Machine-learning estimates, not calculations

| Compound | Case | Functional | Remark | Result |
|---|---|---|---|---|
| AlN | complex formed by silicon at the nitrogen position and a native nitrogen interstitial | ML-predicted hybrid DFT (HSE06) | shallow levels aren't counted | transition level above valence band (0/-1) 3.71 eV |
| GaAs | complex formed by a gallium-on-arsenic antisite and magnesium at the gallium position | estimated hybrid DFT (HSE06) | shallow levels aren't counted | transition level above valence band (+1/0) 0.13 eV |